Output of a DFT surrogate

Crystal, Space group, Functional, Result
VRh3Al2, "P4/mmm, No. 123", ML-r2SCAN, plasma frequency 3.66 eV
HoAgO2, "P212121, No. 19", ML-r2SCAN, electronic permittivity 4.81
SrGdCo9Si4Ru9, "R3m, No. 160", ML-r2SCAN, mean linear thermal expansion at 300 K 8.4 ppm/K
Er5Si3 on SiGe(110), -, ML-r2SCAN, interface energy 0.26 J/m²